Surrogate-model predictions for known or invented materials (not simulated directly):

We ran ML-r²SCAN on Co$_{3}$Sc$_{4}$La$_{2}$O$_{2}$ (space group I4/mmm) and found that its logarithmic derivative of the magnetic moment with respect to volume is 2.0. When BaRu2Mg9 (space group P6/mmm) is calculated with ML-r²SCAN, the bulk-to-shear modulus ratio is 2.0. We ran ML-r2SCAN+rVV10 on ordered Sr$_{0.5}$Ca$_{0.5}$CeS$_{2}$ (space group P3m1) and found that its maximum plasma frequency is 2.1 eV. We ran ML-r²SCAN on Sc$_{4}$AsAg$_{2}$Ga (space group R$\bar{3}$m) and found that its reflectance at 633 nm is 45 %. When Rh$_{9}$V$_{2}$Nb (space group P4/mmm) is calculated with ML-r²SCAN, the reflectance at 450 nm is 71 %. When CaV3Sb4 (space group Fmmm) is calculated with ML-r²SCAN, the total magnetic moment per atom is 0.00 Bohr magnetons per atom. When In$_{2}$Ir (space group Fm$\bar{3}$m) is calculated with ML-r²SCAN, the wavelength of the reflectance dip is 464 nm. When GaNiEr$_{3}$S$_{7}$ (space group P6$_{3}$) is calculated with ML-r²SCAN, the stiffness matrix element C$_{44}$ is 43 GPa. When distrontium germanide (space group Pnma) is calculated with ML-r²SCAN, the average energy of the polar longitudinal-optic modes is 18 meV. When SnScNaTe$_{4}$ (space group I$\bar{4}$) is calculated with ML-r2SCAN+rVV10 shifted to the HSE06 gap, the n(589 nm) is 3.5. When the interface between Pb (111) and fluorite-type BaF$_{2}$ (110) is calculated with ML-r2SCAN+rVV10 (remark: this method failed a lab check), the W$_{ad}$ (capped at 2γ_metal) is 0.29 J/m2. When BaSi$_{11}$O$_{20}$ (space group P$\bar{1}$) is calculated with ML-r2SCAN+U, the modulus of elasticity is 92 GPa.